Output of a DFT surrogate for possibly hypothetical materials.

Au (111) (Fm-3m) covered by CaSc2O4 (001) (Pnma); ML-r2SCAN+rVV10 (remark: this method failed a lab check); work per unit area to separate the interface into two free surfaces 0.99 J/m²
Ti4Zr4N5 (R-3m); ML-r2SCAN; modulus of rigidity 109 GPa
ZnYCaAc (F-43m); ML-r2SCAN; bare plasma frequency ωpl 2.66 eV
Ti2AuO6 (P-1); ML-r2SCAN+U; CBM effective mass 2.15 m0